Task: estimate the ML-r2SCAN+rVV10 result for Ca2InSnS5 (space group Cmc21).
Answer: bulk modulus K 50.8 GPa

Q: What does ML-r2SCAN meta-GGA give for Gd2Al2Ge3 (space group C2/m)?
A: The bulk modulus K is 76 GPa.